MoIr3 on α-Ga2O3(0001)
functional: ML-r2SCAN with HSE06 band edges
remark: this method failed a lab check
n-type Schottky barrier: 1.2 eV

PbSrF6 in Fm-3m, vacant F site
functional: ML-DD-RSH-CAM
remark: further charges may be stable
(+/0) defect level above the top of the valence band: 7.1 eV